A fitted model's guesses for known or invented materials (not simulated directly)

With an ML model of the study of a defect (r²SCAN, against HSE06's band edges), we obtain for interstitial Ni in MgTa2N3 (P63/mcm) (remark: further charges may be stable) a defect formation energy E$_f$ (E$_F$ at midgap, most favorable chemical potentials) of 7.49 eV.

With ML-r2SCAN, we obtain for tetragonal NiTePd$_2$S$_2$ (I4/m, tetragonal) a ħω_p of 1.39 eV.